Read every value below as a machine-learned estimate of what the stated method would give, not as a calculation or measurement. Some random noise has been added.

For a system consisting of Mg on Si(111) with the N interstitial at the interface (remark: an idealized interface), the estimated r2SCAN solute segregation energy (energy with the dopant at its preferred interface site less that with it in the semiconductor) is -3.32 eV.
As for Se on the Si sublattice placed at the amorphous Al0.9Mg0.1O1.45-on-SiGe(001) interface (remark: an idealized interface; a learned potential made the glass), the bulk-to-interface segregation energy with estimated r2SCAN comes out at about -2.2 eV.
Going by estimated r2SCAN, the segregation energy (best interface site versus semiconductor bulk, negative values favour pile-up) for S substituting for Ge sitting between the Hf2Si film and the Ge(001) surface (remark: an idealized interface) should be about -3.8 eV.
Q: What is the estimated r2SCAN minimum segregation energy (interface minus semiconductor interior, at the most favourable site) for a single W interstitial at the interface between Bi and Ge(111) (remark: an idealized interface)? A: about -1.14 eV.
